Mg3Zn9Sn4Ge2Au6 [Pm, No. 6] by ML-DFT (r2SCAN) -> Debye-averaged speed of sound 1.88 km s⁻¹
Mg6Sc9TaPd6Ru3 [Cmmm] by ML-DFT (r2SCAN) -> Debye-averaged speed of sound 2.87 km s⁻¹
Ba2Mg2GeSi [P4mm] by ML-DFT (r2SCAN) -> Debye-averaged speed of sound 2.74 km s⁻¹
Pt3Fe2InC [P6222, No. 180] by ML-DFT (r2SCAN) -> Debye-averaged speed of sound 2.23 km s⁻¹
Sc4YSe6 [Cmcm, No. 63] by ML-DFT (r2SCAN) -> Debye-averaged speed of sound 3.16 km s⁻¹
YSr3O [Pm-3m, No. 221] by ML-r²SCAN+rVV10 -> Debye-averaged speed of sound 2.53 km s⁻¹
SnAuIn6 [P-1, No. 2] by ML-DFT (r2SCAN) -> Debye-averaged speed of sound 1.24 km s⁻¹
Sn9Ga4Sc2Se6 [R-3m, No. 166] by ML-DFT (r2SCAN) -> Debye-averaged speed of sound 2.33 km s⁻¹
SnSrB2Se6 [R-3, No. 148] by ML-DFT (r2SCAN) -> Debye-averaged speed of sound 2.15 km s⁻¹
CoY4Te [Pnma, No. 62] by ML-r²SCAN+rVV10 -> Debye-averaged speed of sound 2.62 km s⁻¹
Zn3Ta2 [I4/mmm, No. 139] by ML-DFT (r2SCAN) -> Debye-averaged speed of sound 2.79 km s⁻¹
Ni5Sc3La2 [R-3m, No. 166] by ML-DFT (r2SCAN) -> Debye-averaged speed of sound 2.19 km s⁻¹
Zr8TiSe3S10 [Cm] by ML-DFT (r2SCAN) -> Debye-averaged speed of sound 3.40 km s⁻¹
Ga2Mg2Sr [I4/mmm, No. 139] by ML-DFT (r2SCAN) -> Debye-averaged speed of sound 3.16 km s⁻¹
Na2Zn3S4 [Ibam] by ML-DFT (r2SCAN) -> Debye-averaged speed of sound 2.58 km s⁻¹
PtY2La [Pnma, No. 62] by ML-DFT (r2SCAN) -> Debye-averaged speed of sound 1.92 km s⁻¹